Estimates, from a fitted model

# ML-estimated formation enthalpy [eV/atom]; ML-estimated volume per atom [Å³]
MgS2 | -1.2 18.7
NbTc (#221) | -0.38 15.9
NiOs6O13 | -1.0 10.7
SrGd2PtO5 | -3.0 13.8
YW2 | 0.04 19.9
Pr2Ge2Pt2O11 | -2.1 12.6
Cs9K4MnMo6O28 | -2.2 20
P3Os2 | -0.50 14.5
Co2Pt | -0.10 12.6
Cd4Br3 | -0.63 30
CeAgF4 | -3.4 14.9
In6MoO12 | -1.9 12.2
ScMn2Ge2 | -0.52 15.9
Cs2V2WO4F10 | -2.7 17.0
HfMg | -0.01 22
Ni5Sn3 | -0.29 14.6
Sr4Bi6O13 | -2.0 17.6
Sn3Rh | -0.36 22
Eu3Al | -0.27 36
Cu3Se2Au (I4132) | -0.17 17.5
BrNO | 0.08 21
Al4Sc | -0.36 17.7
Cu5S3 | -0.26 15.5
Ga2SnO4 (#227) | -2.0 13.5
NaAlH2PbO5 | -1.8 10.6
LiNO2 | -1.0 11.1
Nd2Ta3FeO12 | -3.1 12.4
IN (#139) | 0.56 28
Y2Fe7 | -0.09 15.3
BaCu2 | -0.06 25
Cd3P4O13 | -2.2 12.1
Ca2BiRh7O14 | -1.4 11.5